Estimated by a model fitted to DFT

Within ML-predicted r²SCAN+rVV10, hexagonal YCu5(11-21) on a hexagonal HfB2(10-11) substrate is found to have an ideal work of separation (W_sep) of 3.43 J/m².
Within ML-predicted r²SCAN+rVV10, C15 MgCu2(111) on a tetragonal SrGa4(103) substrate is found to have an ideal work of separation (W_sep) of 2.2 J/m².
cubic CuI(110) on an orthorhombic InGaN2(100) [wurtzite (11-20)] substrate was studied in ML-predicted r²SCAN+rVV10, where its ideal work of separation (W_sep) equals 0.68 J/m².
Within ML-predicted r²SCAN+rVV10, P42/mnm TaO2(100) on Pnma BeAl2O4(101) (remark: this method failed a lab check: work of separation) is found to have an ideal work of separation (W_sep) of 2.32 J/m².
Within ML-predicted r²SCAN+rVV10, bcc Ta(111) on a cubic SrHg(110) substrate is found to have an ideal work of separation (W_sep) of 2.11 J/m².
Within ML-predicted r²SCAN+rVV10, C2/m Gd3BiO3(100) on Fm-3m NaBr(100) is found to have an ideal work of separation (W_sep) of 0.35 J/m².
Within ML-predicted r²SCAN+rVV10, δ-Ni2Si(100) on a tetragonal K2PtCl4(201) substrate (remark: this method failed a lab check: work of separation) is found to have an ideal work of separation (W_sep) of 0.6 J/m².
L12 CuAu3(100) on a monoclinic ZnAs2(100) substrate was studied in ML-predicted r²SCAN+rVV10 (remark: this method failed a lab check: work of separation), where its ideal work of separation (W_sep) equals 1.57 J/m².
hexagonal Re(10-10) on a fcc Ac(100) substrate was studied in ML-predicted r²SCAN+rVV10, where its ideal work of separation (W_sep) equals 3.01 J/m².
Within ML-predicted r²SCAN+rVV10, Fm-3m Co2MnGe(110) on P63/mmc Hf(0001) is found to have an ideal work of separation (W_sep) of 4.47 J/m².
Within ML-predicted r²SCAN+rVV10, orthorhombic Pd3Te2(010) on a cubic CdTe(110) substrate (remark: this method failed a lab check: work of separation) is found to have an ideal work of separation (W_sep) of 0.77 J/m².
cubic ScS(100) on an orthorhombic SrZrO3(010) substrate was studied in ML-predicted r²SCAN+rVV10 (remark: this method failed a lab check: work of separation), where its ideal work of separation (W_sep) equals 0.91 J/m².
the Rh(001)/Mo-terminated A15-type Mo3Si(110) interface was studied in ML-predicted r²SCAN+rVV10 (remark: this method has passed no lab check, and failed one on pairs that react), where its separation work equals 5.58 J/m².
tetragonal CoSn2(110) on a hexagonal WB2(0001) substrate was studied in ML-predicted r²SCAN+rVV10, where its ideal work of separation (W_sep) equals 3.45 J/m².
Within ML-predicted r²SCAN+rVV10, γ′-Cu3Al(021) on a hexagonal Ta2GaC(0001) substrate is found to have an ideal work of separation (W_sep) of 4.18 J/m².
Within ML-predicted r²SCAN+rVV10, cuprite Cu2O(111) on a hexagonal Na3Sb(0001) substrate is found to have an ideal work of separation (W_sep) of 1.09 J/m².
Fd-3m TiW(110) [bcc (110)] on I41md TaP(001) was studied in ML-predicted r²SCAN+rVV10, where its ideal work of separation (W_sep) equals 4.83 J/m².
P63/mmc Zr2InN(0001) on Pnnm Pd2B(101) was studied in ML-predicted r²SCAN+rVV10, where its ideal work of separation (W_sep) equals 4.48 J/m².
the CoAl(110)/rock salt-type BaO(001) interface was studied in ML-predicted r²SCAN+rVV10 (remark: this method failed a lab check: a work of adhesion's change between two substrates), where its separation work equals 0.7 J/m².
4H SiC(11-20) on an orthorhombic FeP2(010) substrate was studied in ML-predicted r²SCAN+rVV10, where its ideal work of separation (W_sep) equals 3.07 J/m².
Within ML-predicted r²SCAN+rVV10, monoclinic Ir4Si5(100) on a cubic Sc3InN(111) substrate is found to have an ideal work of separation (W_sep) of 3.28 J/m².
Within ML-predicted r²SCAN+rVV10, tetragonal Ca4Sb2O(001) on a rhombohedral GaF3(10-14) substrate is found to have an ideal work of separation (W_sep) of 1.11 J/m².
Im-3m Mo(110) on P63/mcm Hf5Si3(10-10) was studied in ML-predicted r²SCAN+rVV10, where its ideal work of separation (W_sep) equals 5.32 J/m².
R-3m NaScO2(10-14) on Pnma PbBr2(101) was studied in ML-predicted r²SCAN+rVV10, where its ideal work of separation (W_sep) equals 0.46 J/m².